Estimates, from a fitted model

For each compound: ML-estimated volume per atom [Å³]; ML-estimated melting point T_m [K]
CsYbMnO₃ | 17.57, 1700
RbCdFe2As3O12 | 13.96, 1200
MnNbAsO₆ | 11.29, 1400
BH₄Se₃P₂Cl₃ | 19.47, 430
AlAgGe₃Te₈ | 30.7, 810
Rh₂WO₆ | 10.73, 1800
Ag2GeTeO6 (P-31c) | 12.97, 1100
CsNa2CoO3 | 16.76, 1100
NdHg₃P | 23.1, 940
K₀.₉₈Fe₀.₆₆Co₀.₃₄O₂ | 15.04, 1400
Si4Ni4Pb4C3.6ClO28F0.4 | 13.10, 1200
Na2ZnAsO4F | 12.90, 1200
Lu₃InS₆ | 23.2, 1700
Ba4CaSi2N6 | 17.98, 1600
Tl2Zn3S6O18 | 14.15, 850
PrCrHO₅ | 12.81, 1100